* amorphous Si₀.₅Sm₀.₅O₁.₂₇N₀.₃₂ on a 4H-SiC substrate: ML-r²SCAN with hybrid band edges (remark: a learned potential made the glass; this method failed a lab check; 4f levels left out) band offset CBM(Si₀.₅Sm₀.₅O₁.₂₇N₀.₃₂) − CBM(4H-SiC) 1.29 eV
* orthorhombic Ag₃PSe₄ (No. 37), V_{Se} center: ML-HSE06 (remark: further charges may be stable) ε(0/1−) − Ev 1.16 eV
* bilayer KC3H3S3: ML-r²SCAN+rVV10 (remark: this method failed a lab check) work of adhesion 0.219 J m⁻²
* tetragonal Ba-Ni-Sn compound Ba₂NiSn (No. 139): ML-r²SCAN+rVV10 predicted Eg 0.00 eV
* Li2PbMnBr8 (P2/m): ML-r²SCAN+U+rVV10 predicted Eg 0.00 eV
* W6PoSe6S5 (P31m): ML-r2SCAN mh* 1.08 m_e
* rhombohedral ZnAlSbTe (No. 160): ML-r²SCAN+rVV10 r2SCAN-BTE orientationally averaged lattice thermal conductivity at 300 K in the isotopically pure limit 16.9 W m⁻¹ K⁻¹
* a-Al₀.₇₁Mg₀.₁₈P₀.₁₁O₁.₅₂: ML-r²SCAN+rVV10 (remark: a learned potential made the glass) gravimetric density 3.00 g/cc
* orthorhombic CaPd₂As (calcium palladium arsenide) (No. 62), (1 2 1) face: an ML model of the study of adsorption in HSE06+D4 (starting from r²SCAN's structures) adsorption energy of chlorine from HSE06 with the D4 dispersion correction -1.85 eV
* Al2GaHg3 (P4/mmm): ML-r²SCAN+rVV10 E_form 0.15 eV atom⁻¹
* trigonal W₂MoS₆ (tungsten molybdenum sulfide) (No. 156), V_{S}× center, sulfur-rich environment: ML-r²SCAN+rVV10 E_form 3.17 eV
* a-ScOxNy (O:N = 73:27): ML-r2SCAN (remark: a learned potential made the glass) predicted band gap including tail states 2.82 eV
* amorphous Al₀.₆Si₀.₄O₀.₃₈N₀.₈₈ on a SiGe₃ substrate: ML-r²SCAN with hybrid band edges (remark: a learned potential made the glass; this method failed a lab check) band offset CBM(Al₀.₆Si₀.₄O₀.₃₈N₀.₈₈) − CBM(SiGe₃) 2.08 eV
* Pna21 BeSiN2(120) on P63/mmc BaAgP(0001): ML-r²SCAN+rVV10 (remark: this method failed a lab check) interfacial work of separation 0.98 J m⁻²
* 3C-SiC(100)–Pd₂Ga interface: ML-r²SCAN with HSE06 band edges (remark: this method failed a lab check) Ec − EF at the interface 0.76 eV
* (101̄2)-oriented hexagonal Pr-Nd-Sn-Bi compound Pr₈NdSn₇Bi₈ surface (No. 193): ML-r²SCAN+rVV10 workfunction 3.74 eV